| formula | symmetry | case | method | E_vac − E_VBM [eV] |
|---|---|---|---|---|
| Ba1 Ca1 Mg1 P2 | P3m1 | (112̄0) surface | ML-r2SCAN+rVV10 | 3.8 |
| Ra(OH)Cl | Pnma | (100) surface | ML-r2SCAN+U | 6.1 |